Please note that all values here are machine-learned estimates of the indicated method's results, not actual calculations or measurements. Some random noise has been added.

Estimated total binding energy (neutral cluster relative to all its separate neutral parts, positive if bound) for a cluster of three S and one Al substituted next to a vacancy in diamond-cubic Ge (Fd-3m) (ML-estimated hybrid DFT (HSE06)): 6.6 eV.
The table lists the ML-estimated hybrid DFT (HSE06) Eb (neutral defects, positive if bound) for a Sc–Pd defect pair (Sc_Ge–Pd_Si) in zinc-blende Si0.5Ge0.5 (F-43m, an ordered alloy) as 1.85 eV.
Question: For Ga on Si's site next to O on Si's site in zinc-blende SiGe (F-43m, an ordered alloy), what is the complex binding energy for neutral pair from neutral constituents (> 0 is attractive) in ML-estimated hybrid DFT (HSE06)? Answer: about 1.3 eV.
With exchange and correlation described by ML-estimated hybrid DFT (HSE06), the binding energy E_b (neutral defects, energy released on pairing) for a Ca substitutional on Ge adjacent to Ru at an interstitial site (Ca_Ge–Ru_i) in zinc-blende SiGe (#216, chemically ordered alloy) is about 2.6 eV.
For the total vacancy-dopant binding energy for the PGa2V complex in diamond cubic Si (Fd-3m) (remark: all defects neutral), the ML-estimated hybrid DFT (HSE06) value is about 4.6 eV.
